Formula, Symmetry, Theory, Vibrational Helmholtz free energy at 100 K [meV/atom]
Tl2CuP2O7, C2/c, ML-r2SCAN, 72.6
holmium niobate, P2/c, ML-r2SCAN, 66.4
InB7Pt5W, P4/mmm, ML-r2SCAN, 59.5
YAuBi, F-43m, ML-r2SCAN, 5.8
ordered Mn2In0.5Ga0.5AgTe4, Amm2, ML-r2SCAN+rVV10, 12.2
La2Ag2O2SeS, P4mm, ML-r2SCAN, 27.8
Na6CoCl8, Fm-3m, ML-r2SCAN+U, 24.8
manganese tetrafluoride, Fdd2, ML-r2SCAN, 62.1